Estimates for ideal, clean interfaces

formula; method; remark; W_sep [J m⁻²]
W (110)/cubic perovskite-type KTaO3 (110); estimated r²SCAN+rVV10; this method failed a lab check: a work of adhesion's change between two substrates; 1.65
orthorhombic Ag3Sn (100)/cubic Rb2PtCl6 (111); estimated r²SCAN+rVV10; this method failed a lab check: work of separation; 0.46
Ru(0001) on ReO3(110) (rhenium trioxide structure); estimated r²SCAN+rVV10; this method has passed no lab check, and failed one on pairs that react; 1.3
tetragonal Cs2HgO2 (001)/hexagonal SrCuAs (10-10); estimated r²SCAN+rVV10; -; 0.61
rutile IrO2 (101)/orthorhombic NbB (010); estimated r²SCAN+rVV10; -; 5.34
CsCl-type HoHg (110)/TaN (10-10) (P-62m); estimated r²SCAN+rVV10; -; 3.64
hexagonal Be (0001)/cubic CoSi2 (110); estimated r²SCAN+rVV10; -; 3.19
F-43m CdSe(100) on Ibam SiS2(010); estimated r²SCAN+rVV10; -; 0.18
δ-NbN (100)/cubic SrZrO3 (100); estimated r²SCAN+rVV10; this method failed a lab check: work of separation; 1.33
fcc Cu (110)/tetragonal AlGaAs2 (100) [zincblende (110)]; estimated r²SCAN+rVV10; this method failed a lab check: work of separation; 1.74
Pa-3 MgTe2(110) on P42/nmc HfO2(100); estimated r²SCAN+rVV10; -; 0.92
hexagonal Pt2Si3 (0001)/orthorhombic YGe (111); estimated r²SCAN+rVV10; -; 2.27